Machine-learning estimates, not calculations

- theta-Al2O3 (C2/m), Ca on Al's site next to Mn on Al's site: ML-predicted HSE pairing energy (Ca_Al^{-} + Mn_Al^{-} -> (Ca_Al–Mn_Al)^{2-}, positive = bound) -0.53 eV
- alpha-GaN, gallium divacancy (V_Ga–V_Ga): estimated HSE pairing energy (V_Ga^{0} + V_Ga^{0} -> (V_Ga–V_Ga)^{0}, positive = bound) 1.22 eV
- m-HfO2, cobalt–carbon complex (Co_i–C_Hf): estimated HSE (remark: shallow levels aren't counted) transition level ε(4-/3-) measured down from the CBM 0.53 eV
- 4H-SiC, palladium–boron complex (Pd_Si–B_Si): surrogate HSE pairing energy (B_Si^{-} + Pd_Si^{-} -> (B_Si–Pd_Si)^{2-}, positive = bound) -0.24 eV
- zircon-type HfSiO4, tantalum diffusing interstitially, +3 charge state: ML-r²SCAN migration barrier 0.73 eV
- beta-Ga2O3, potassium–rhenium complex (K_i–Re_Ga): ML-predicted HSE (remark: shallow levels aren't counted) transition level ε(+/2+) measured from the VBM 3.15 eV
- HfZrO4 (Pc), B on Hf's site next to Fe on Zr's site, an ordered alloy: estimated HSE (remark: shallow levels aren't counted) transition level ε(5-/4-) measured from the VBM 5.5 eV
- zinc-blende ZnS, ruthenium diffusing interstitially, +4 charge state: ML-HSE migration barrier 1.62 eV
- Sc2O3 (Ia-3), S migration by the interstitial mechanism, bixbyite, charge +2: ML-r²SCAN migration barrier 1.57 eV
- zinc-blende GaSb, diffusion of the Hf_Ga-V_Ga complex, +4 charge state: ML-estimated HSE migration barrier 1.95 eV
- diamond cubic Si (Fd-3m), iron–sulfur complex (Fe_i–S_Si): estimated HSE (remark: shallow levels aren't counted) transition level ε(+/2+) measured from the VBM 0.32 eV
- zinc-blende Si0.5Ge0.5 (F-43m), vanadium at an interstitial site paired with substitutional aluminum on the germanium site, ordered alloy: ML-HSE pairing energy (EF = Ev + Eg/2, positive = bound) 0.7 eV